According to ML-r2SCAN+rVV10 with HSE06 band edges, a Li_{Zn} center in MgZnTeSe (R3m) (at the allowed chemical potentials that minimize its formation energy) (remark: further charges may be stable) has a formation energy with the Fermi level at midgap of -0.13 eV.

At the ML-r2SCAN+rVV10 level, Na5Tl6In3AuI13 (R32) shows a hole effective mass m_h* of 0.81 m0.